formula  space group  system  method  result
Zr2Ag4Zn3  C2/m  -  ML-r2SCAN meta-GGA  total density of states (TDOS) at E<sub>F</sub> 0.42 per eV per atom
Mn<sub>2</sub>Ag<sub>2</sub>BeO<sub>4</sub> (manganese silver beryllium oxide)  P4/mmm  -  ML-r2SCAN meta-GGA  maximum atomic magnetic moment μ<sub>max</sub> 3.8 Bohr magnetons
Nb3PN2  P63/mmc  -  ML-r2SCAN meta-GGA  interband ε<sub>2</sub> at 1.25 eV 53
SrLa2Ti3O10  I4  -  ML-r2SCAN meta-GGA  elastic modulus c<sub>44</sub> 80 GPa
CeBeH<sub>5</sub> (cerium beryllium hydride)  Imm2  -  ML-r2SCAN meta-GGA  lowest principal unscreened plasma frequency 0.7 eV
Mn2SnBiB3Te2S12  P21  -  ML-r2SCAN+rVV10  energy separation ΔE to the next valence band 0.00 eV
hexagonal Hf(0001) deposited on TiO<sub>2</sub>(101) (P4<sub>2</sub>/mnm), fit 2  -  -  ML-r2SCAN+rVV10  interface dipole (ID) 0.0 eV
(CH4)2V(CH3)Cl5  Pnma  -  ML-r2SCAN+U+rVV10  electron effective mass m<sub>e</sub>* along the c direction 12 m0
K<sub>2</sub>Cr<sub>2</sub>TiSe<sub>6</sub> (potassium chromium titanium selenide)  C2/m  -  ML-r2SCAN+rVV10  ratio of bulk to shear moduli (K/G) 1.7
Al<sub>8</sub>CON<sub>6</sub>  Pmn2<sub>1</sub>  -  ML-r2SCAN0, of the electrons alone, at long wavelengths  birefringence 0.03
Ge<sub>3</sub>C<sub>3</sub>N<sub>8</sub>  C2/c  -  ML-r2SCAN shifted to the HSE06 gap  energy at which direct absorption first reaches 10 per micrometre 4.9 eV
Y<sub>3</sub>SiZr<sub>5</sub>  P6<sub>3</sub>/mcm  point defect V<sub>Zr</sub><sup>0</sup>, Zr-rich  ML-r2SCAN+rVV10  formation energy before geometry optimization 2.3 eV
Co<sub>2</sub>SrSbN  Cmcm  -  ML-r2SCAN meta-GGA  elastic modulus c<sub>11</sub> 145 GPa
MgNiSi (magnesium nickel silicide)  Pnma  -  ML-r2SCAN meta-GGA  interband ε<sub>2</sub> at 0.75 eV 47
Tl12Ru12O41  P3m1  -  ML-r2SCAN meta-GGA  interband ε<sub>2</sub> at 5 eV 5.4
Mg₃Ni₃GeSbIr  R3  -  ML-r2SCAN meta-GGA  bandwidth of the spin-wave dispersion 188 meV
Sc16Ti3Sb9N4  Fm-3m  -  ML-r2SCAN meta-GGA  optical reflectivity R at 550 nm 39 %
LiAsN2  R-3m  -  ML-r2SCAN+rVV10  atomization energy per atom 3.8 eV per atom
ZnSnF6  R-3  (02-21) surface, from the bulk band edges  ML-HSE06 hybrid DFT  electron affinity (EA) 5.7 eV
Tl<sub>3</sub>Sc<sub>3</sub>NpSe<sub>8</sub> (thallium scandium neptunium selenide)  R-3m  -  ML-r2SCAN+rVV10 shifted to the HSE06 gap  energy at which direct absorption first reaches 10 per micrometre 2.6 eV
V<sub>2</sub>PdB<sub>2</sub> (vanadium palladium boride)  Cmmm  -  ML-r2SCAN meta-GGA  ε<sub>2</sub> at 633 nm 23
AgP  Cmcm  -  ML-r2SCAN+rVV10  volume-normalized absorption cross section of a small nanosphere in water (400–700 nm) 13 μm²/μm³
ZnMgSi<sub>2</sub>P<sub>4</sub>  I-4  -  ML-r2SCAN meta-GGA  elastic modulus c<sub>66</sub> 59 GPa
RhBiGeSeS<sub>3</sub>  R-3  -  ML-HSE06 hybrid DFT  estimated minimum vertical gap between the valence and conduction bands 1.4 eV